Predictions of a model fitted to DFT for known or invented materials (not simulated directly)

## film of cubic GeTe(111) on rhombohedral Bi₂GeTe₄(0001)
ML-r2SCAN+rVV10 with HSE06 band edges results
ΔEv (GeTe relative to Bi₂GeTe₄): 0.9 eV

## Ni with B in solid solution (800 K)
ML-r2SCAN meta-GGA results
free energy of grain boundary segregation: -1.6 eV

## Cu₆WSiS₈ (space group P6₃mc, no. 186)
ML-r2SCAN meta-GGA results
hole mass: 1.6 m_e

## hexagonal ZnO(0001)B with a monoclinic CuAl(001) overlayer, coincidence cell 3
ML-r2SCAN+rVV10 results
remark: this method failed a lab check
W_sep: 2.7 J m⁻²